Machine-learning estimates (not calculations).

Crystal, Symmetry, Functional, Reflectance (550 nm) [%]
tetragonal Y4Mg3Au, P4/mmm, ML-r2SCAN, 51.8
orthorhombic Ta2Zn3Pt3, Pmmm, ML-r2SCAN, 55.3
rhombohedral palladium oxide, R-3m, ML-r²SCAN+rVV10, 43.2
monoclinic RuAg2Au8, C2/m, ML-r2SCAN, 66.1